Estimated by a model fitted to DFT

| formula | symmetry | system | method | remark | result |
|---|---|---|---|---|---|
| silicon | - | copper–hydrogen complex (Cu<sub>i</sub>–H<sub>i</sub>) | ML-predicted HSE06 | shallow levels aren't counted | charge-state transition level (+2/0) referenced to the VBM 0.04 eV |
| ferroelectric orthorhombic hafnium oxide | - | sodium–silicon complex (Na<sub>Hf</sub>–Si<sub>Hf</sub>) | ML-estimated HSE06 | shallow levels aren't counted | charge-state transition level (0/-1) referenced to the VBM 1.03 eV |
| anatase (titanium dioxide) | - | boron–carbon complex (B<sub>Ti</sub>–C<sub>O</sub>) | surrogate HSE06 | shallow levels aren't counted | charge-state transition level (+3/+1) referenced to the VBM 3.44 eV |
| Si2N2O | Cmc21 | Ag on Si's site next to B on Si's site | ML-predicted HSE06 | shallow levels aren't counted | charge-state transition level (-1/-2) referenced to the VBM 2.07 eV |
| C-type yttrium oxide | - | carbon–iron complex (C<sub>O</sub>–Fe<sub>i</sub>) | ML-estimated HSE06 | shallow levels aren't counted | charge-state transition level (+6/+4) referenced to the VBM 1.91 eV |
| monoclinic ZrO2 | P21/c | B on Zr's site next to B on Zr's site | ML-predicted HSE06 | shallow levels aren't counted | charge-state transition level (0/-2) referenced to the VBM 1.56 eV |
| alpha-alumina | - | beryllium–chlorine complex (Be<sub>Al</sub>–Cl<sub>O</sub>) | ML-HSE06 | shallow levels aren't counted | charge-state transition level (+2/+1) referenced to the VBM 0.79 eV |
| ordered Hf<sub>0.5</sub>Zr<sub>0.5</sub>O<sub>2</sub> | Pc, no. 7 | sulfur–vacancy complex (S<sub>O</sub>–V<sub>Hf</sub>), alloy with ordered site occupancy | ML-HSE06 | shallow levels aren't counted | charge-state transition level (+4/+2) referenced to the VBM 1.94 eV |
| zinc-blende GaAs | F-43m | Cu on Ga's site next to interstitial F | estimated HSE06 | shallow levels aren't counted | charge-state transition level (-2/-3) referenced to the VBM 1.02 eV |
| C | Fd-3m | Ba on C's site next to Sn on C's site | surrogate HSE06 | shallow levels aren't counted | charge-state transition level (+1/0) referenced to the VBM 1.19 eV |
| zinc-blende Si<sub>0.5</sub>Ge<sub>0.5</sub> | F-43m, no. 216 | tin–nitrogen complex (Sn<sub>Ge</sub>–N<sub>i</sub>), alloy with ordered site occupancy | ML-estimated HSE06 | shallow levels aren't counted | charge-state transition level (+1/0) referenced to the VBM 0.2 eV |
| h-boron nitride | - | carbon–tungsten complex (C<sub>N</sub>–W<sub>B</sub>) | ML-predicted HSE06 | shallow levels aren't counted | charge-state transition level (+1/0) referenced to the VBM 2.83 eV |
| hexagonal lanthanum oxide | P-3m1, no. 164 | indium–nitrogen complex (In<sub>La</sub>–N<sub>i</sub>) | surrogate HSE06 | shallow levels aren't counted | charge-state transition level (+1/-1) referenced to the VBM 2.62 eV |
| zinc oxide | - | phosphorus–selenium complex (P<sub>O</sub>–Se<sub>O</sub>) | ML-estimated HSE06 | shallow levels aren't counted | charge-state transition level (+1/0) referenced to the VBM 1.35 eV |
| IGZO | P2/m, no. 10 | gallium–manganese complex (Ga<sub>In</sub>–Mn<sub>In</sub>), alloy with ordered site occupancy | ML-HSE06 | shallow levels aren't counted | charge-state transition level (+1/0) referenced to the VBM 0.9 eV |
| zinc-blende InP | F-43m | Ti on In's site next to a vacancy of P | surrogate HSE06 | shallow levels aren't counted | charge-state transition level (+1/0) referenced to the VBM 0.93 eV |